1. amorphous Fe$_{58}$Ta$_{7}$Zr$_{7}$B$_{28}$ (at.%): ML-DFT-r2SCAN (remark: a learned potential made the glass; the modulus is about 15% above a fully relaxed glass's) E 181 GPa
2. amorphous La54Zr46 oxynitride with 30% N: ML-r2SCAN+rVV10 (remark: a learned potential made the glass) mass density (ρ) 5.87 g cm⁻³
3. amorphous Zr39S39Si15Zn7 oxide: ML-r2SCAN+rVV10 (remark: a learned potential made the glass) E 66 GPa
4. trigonal Sr$_{4}$ScIn$_{3}$SnP$_{8}$ (space group P3): ML-r2SCAN+rVV10 formation energy -0.93 eV/atom
5. amorphous Mg45Ta32Sc23 oxide: an ML model of a learned potential mass density (ρ) 5.34 g cm⁻³
6. monoclinic SrIBr (space group C2/m): ML-DFT-HSE06 optical dielectric constant 3.14
7. Ti35Re (space group P-6m2): ML-DFT-r2SCAN predicted VBM–CBM gap 0.00 eV
8. NdSb(100) (Fm$\bar{3}$m) deposited on SrIn$_{2}$P$_{2}$(0001) (P6$_{3}$/mmc): ML-r2SCAN+rVV10 with HSE06 band edges (remark: this method failed a lab check; 4f levels left out) Schottky barrier to the conduction band 0.90 eV
9. hexagonal YIn$_{5}$ (space group P6/mmm), pair of Y_In and In_Y antisite defects, charge: 0: ML-DFT-r2SCAN formation energy of a close antisite pair 1.04 eV
10. tetragonal MgPtCu$_{2}$ (space group I$\bar{4}$m2): ML-DFT-r2SCAN predicted VBM–CBM gap 0.00 eV
11. Fe3Si on Si(001), with segregated P: ML-DFT-r2SCAN interface energy E$_{int}$ 1.98 J m⁻²
12. tetragonal Ag$_{2}$ZnSnS$_{4}$ (space group I$\bar{4}$): ML-DFT-r2SCAN static relative permittivity 9.5
13. monoclinic Ba$_{2}$B$_{2}$O$_{5}$(001) (space group P2$_{1}$/c): ML-RPBE RPBE-calculated hydrogen adsorption energy ΔE_H* 1.47 eV
14. monoclinic Sc(SeO$_{3}$)$_{2}$ (space group P2$_{1}$/c): ML-DFT-HSE06 predicted VBM–CBM gap 0.00 eV
15. cubic Co$_{4}$SiAu$_{12}$ (space group Im$\bar{3}$): ML-DFT-r2SCAN shear modulus 29.7 GPa
16. Zn3CdSn2N8 (space group P-1), (001) surface, from the bulk band edges: ML-DFT-HSE06 ionization energy 5.23 eV